Neural-network predictions for known or invented materials (not calculations):

crystal, space group, functional, result
Au4Ni5Mo, #123, ML-r²SCAN, lowest plasmon 17.5 eV
Ni2Pd5, #72, ML-r²SCAN, interband ε2 (1 eV) 49.4
Si8Ir6Pt6Rh4Au9, #107, ML-r²SCAN, sunlight absorbed by an opaque piece 38.9 %
Nb12KC6O6, #162, ML-r²SCAN, absorption of a small sphere in water (700 to 1350 nm) 5.89 μm²/μm³